Estimated by a model fitted to DFT

Ir(001) on V-ended V3Si(001) (A15 structure)
functional: ML-r²SCAN+rVV10
remark: this method has passed no lab check, and failed one on pairs that react
work of separation: 5.9 J/m²

hexagonal Pt2B (0001)/orthorhombic TiGe2 (111) junction
functional: ML-r²SCAN+rVV10
work of separation: 2.5 J/m²

L12 VRh3 (110)/face-centered cubic Rh (111) junction
functional: ML-r²SCAN+rVV10
work of separation: 4.9 J/m²

TaN (11-20) (P-62m)/anti-ThCr2Si2-type Gd2BiO2 (103) junction
functional: ML-r²SCAN+rVV10
work of separation: 1.6 J/m²

Fm-3m HfC(100) on P-3m1 BaMg2As2(0001)
functional: ML-r²SCAN+rVV10
remark: this method failed a lab check: work of separation
work of separation: 0.9 J/m²

Fm-3m Rb2TeCl6(110) on R-3m SrZrN2(10-14)
functional: ML-r²SCAN+rVV10
work of separation: 0.8 J/m²

Pm-3m ZrRh3(110) on Fd-3m TiW(110) [bcc (110)]
functional: ML-r²SCAN+rVV10
work of separation: 5.3 J/m²

trigonal MgBr2 (0001)/tetragonal Sr2TiO4 (001) junction
functional: ML-r²SCAN+rVV10
work of separation: 0.3 J/m²

orthorhombic NiGe (001)/hexagonal TaB2 (10-11) junction
functional: ML-r²SCAN+rVV10
work of separation: 2.2 J/m²

V(110) on Y-ended YB2(11−21) (aluminium diboride structure)
functional: ML-r²SCAN+rVV10
remark: this method has passed no lab check, and failed one on pairs that react
work of separation: 2.6 J/m²

P-6m2 WN(0001) on R3m InSe(0001)
functional: ML-r²SCAN+rVV10
remark: this method failed a lab check: work of separation
work of separation: 1.4 J/m²

tetragonal TiAl3 (112)/orthorhombic AlGaN2 (100) [wurtzite (11-20)] junction
functional: ML-r²SCAN+rVV10
remark: this method failed a lab check: work of separation
work of separation: 2.6 J/m²

hexagonal Tm (10-11)/cubic ZrRu (100) junction
functional: ML-r²SCAN+rVV10
work of separation: 4.2 J/m²

tetragonal Ta2B (211)/bcc Cs (100) junction
functional: ML-r²SCAN+rVV10
work of separation: 1 J/m²

P63/mmc Ta4AlC3(0001) on P63/mmc MnAs(10-11)
functional: ML-r²SCAN+rVV10
work of separation: 3.5 J/m²

cubic YMg (110)/cubic Mg2Sn (110) junction
functional: ML-r²SCAN+rVV10
remark: this method failed a lab check: work of separation
work of separation: 1.7 J/m²